Machine-learning estimates, not calculations

Pd7Se4 (100) on NiGe (001) was studied in surrogate r2SCAN+rVV10, where its work of separation equals 2.56 J/m².